- beryllium tin fluoride (BeSnF4) in P4/nmm, point defect V_F: ML-HSE06 hybrid DFT (remark: further charges may be stable) trap level Et − Ev (0/-) 4.2 eV
- Al0.1875Ga0.8125As0.6875P0.3125–InxGa1−xP (x = 0.9375) heterointerface, (110) orientation, at the in-plane lattice constant of Ge: ML-HSE06 + spin-orbit coupling (remark: this method failed a lab check) VBO (Al0.1875Ga0.8125As0.6875P0.3125 − In0.9375Ga0.0625P) 0.0 eV
- Ge3Si in P-4m2, point defect H_i: an ML model of the study of a defect (r²SCAN, against HSE06's band edges) (remark: further charges may be stable) defect formation enthalpy at mid-gap EF under the growth conditions most favourable to the defect 2.1 eV
- barium mercury sulfide (BaHgS2) in P4_332: ML-r2SCAN meta-GGA (remark: without LO-TO splitting) maximum zone-center phonon frequency (no LO-TO splitting) 353 cm-1
- Al0.75Ga0.25As0.5625P0.4375–Al0.4375Ga0.5625As0.5P0.5 heterointerface, (001) orientation, at the in-plane lattice constant of Al0.5625Ga0.4375P: ML-HSE06 + spin-orbit coupling (remark: this method failed a lab check) CBO (Al0.4375Ga0.5625As0.5P0.5 − Al0.75Ga0.25As0.5625P0.4375) 0.2 eV
- MgW on Al2O3: ML-r2SCAN meta-GGA (remark: a learned potential made the glass; this method failed a lab check) Φm,eff 3.4 eV
- thallium nickel sulfide (TlNi3S3) in Fmmm: ML-r²SCAN+rVV10 predicted energy band gap 0.0 eV
- monolayer InSe on Zn(0001): ML-r²SCAN+rVV10 work per unit area to rigidly separate the interface 0.3 J m⁻²
- Fm-3m NbN(100) on I-42d CaGeN2(001): ML-r²SCAN+rVV10 with HSE06 band edges (remark: this method failed a lab check) n-type Schottky barrier 2.2 eV
- hafnium tantalum carbide (HfTa5C6) in C2/m, (10-1) facet: ML-r2SCAN meta-GGA WF 3.4 eV
- scandium thulium sulfide (Sc3TmS6) in Pcca, (011) facet: an ML model of the study of adsorption in HSE06 (starting from r²SCAN's structures) energy of adsorption of OH from the Heyd–Scuseria–Ernzerhof (HSE06) functional 0.2 eV
- Mg2Zr9Sn3Ru2 in R3m: ML-r2SCAN meta-GGA bulk elastic modulus 110 GPa